Approximate values from a learned model for real and hypothetical materials (not calculations).

When the (10-2) RaMo6Se8 surface (#2) is calculated with ML-r2SCAN, the work function Φ is 4.72 eV.